The following values are all machine-learning estimates of the named functional's results, rather than calculations or measurements. Some random noise has been added.

What does estimated HSE give for the E_bind (positive means attraction) for neutral defects of the v_W-Na_i associate in 2H-tungsten disulfide? 1.1 eV.
The table lists the estimated HSE binding energy (positive if they attract) (between neutral defects) for a B substitutional on Zn next to a Si substitutional on Se in zinc-blende ZnSe (F-43m) as 2.87 eV.
If estimated HSE is used for a pair made of a Li interstitial defect and Y replacing Ge in rutile germania (P4₂/mnm, No. 136), the resulting E_bind for neutral pair from neutral constituents (energy released on pairing) is about 3.97 eV.
In the estimated HSE description of Fe on Zn's site next to interstitial Sc in InGaZnO4 (P2/m, an ordered alloy), the E_bind for neutral defects (positive if bound) is 0.56 eV.
Estimated complex binding energy (neutral defects, energy cost of separating the pair) for a defect pair of an O-site vacancy and Co at the Ga position in monoclinic InGaZnO4 (IGZO) (P2/m, ordered alloy phase) (estimated HSE): 0.8 eV.
With estimated HSE, the binding energy (positive if they attract) (between neutral defects) for the B_Ca-C_Ca complex in fluorite calcium difluoride is about 1.70 eV.
The estimated HSE number for the defect-pair binding energy (all species neutral, positive for attraction) of the nearest-neighbour configuration of one Cu atom adsorbed on the sheet and an adsorbed Ti atom in 1L WSe2 is 0.95 eV.
The predicted complex binding energy (neutral defects, positive means attraction) for Cr at an interstitial site adjacent to a Mo dopant on an Al site in B3 aluminum arsenide, using estimated HSE, is about 1.71 eV.
When cadmium substituting for yttrium complexed with an interstitial nickel atom (Cd$_\text{Y}$–Ni$_\text{i}$) in C-type yttrium sesquioxide is treated with estimated HSE, the binding energy (positive if they attract) (between neutral defects) is about 4.79 eV.
With exchange and correlation described by estimated HSE, the Eb (positive if bound) for neutral pair from neutral constituents for the (Vac_Ga + Pt_Ga) complex in beta-Ga₂O₃ is 1.88 eV.
When a complex of the Nb interstitial and Bi substituting for O in rutile TiO$_{2}$ is treated with estimated HSE, the binding energy E$_{b}$ for neutral pair from neutral constituents (energy released on pairing) is -0.3 eV.
The estimated HSE prediction for the pair binding energy for neutral pair from neutral constituents (isolated defects minus complex) of the Cd_B–H_N complex in zinc-blende boron nitride is 4.6 eV.
The estimated HSE value of the binding energy (positive if they attract) (between neutral defects) for a Hf vacancy neighboring Sb replacing Zr in HfO4Zr (Pc, an ordered alloy) is 4.2 eV.
